compound	space group	case	method	remark	result
Zr6Sc4MnO3	Fm-3m, cubic	-	ML-r2SCAN meta-GGA	-	vF,rms 2.01 ×10⁵ m/s
ScCrZr2Sb2	Pmn21	-	ML-r2SCAN meta-GGA	-	spin polarization at EF 1 %
GeS2	P42/nmc	F on S's site	ML-HSE06 hybrid DFT	further charges may be stable	(+1/0) defect level below the bottom of the conduction band 1.32 eV
BaTl2SnSe4	Ama2, orthorhombic	-	ML-r²SCAN+rVV10	-	cohesion energy 3.60 eV atom⁻¹
La4CeSb2Te	P2/m	-	ML-r²SCAN+rVV10	-	fraction of incident sunlight absorbed by an opaque specimen 60.6 %
a-Al-Ga-O (cation ratio Al:Ga = 71:29)	-	-	ML-r²SCAN with HSE06's shift	a learned potential made the glass; this method failed a lab check	n (λ = 633 nm) 1.735
Zn6Co2Cu2Ni13Pt	P3m1, trigonal	-	ML-r2SCAN meta-GGA	-	saturation magnetization 0.371 T
FeCoAu3	R3m, rhombohedral	-	ML-r2SCAN meta-GGA	-	electronic density of states N(EF) with SO coupling 0.466 per eV per atom